Estimates, from a fitted model

For each compound: ML-estimated band gap [eV]; ML-estimated modulus of elasticity [GPa]; ML-estimated bulk modulus [GPa]
Bi₁.₅₁Ga₀.₄₉O₃: 2.88 94 76
HgCd₀.₇₅Mg₂.₂₅S₄: 2.74 49.0 57
H₄Mn₂S₆Si: 3.45 42.0 33
EuCd₁.₉Zn₀.₁P₂: 1.23 86 59
BrCs₃O: 2.54 19.5 17
Lu0.27Tm0.73VO4: 3.64 145 140
Br₃InRb: 2.70 17.4 15
La₃O₄: 4.65 109 110
LuRb(TiO3)2: 3.32 204 140
O₂PSrTa: 1.27 190 120
CsHg₄In₅Se₁₂: 1.52 35.2 26
Li₁.₅Rb₀.₅ZnSnSe₄: 1.83 37.4 30
Pr₁.₈As₀.₂O₃: 4.23 138 130
Ti0.99Cu0.01S2: 0.75 68 46
Na2PdS2: 1.45 46.1 41
Cs₃Sb₀.₃Bi₁.₇Cl₉: 2.99 18.8 14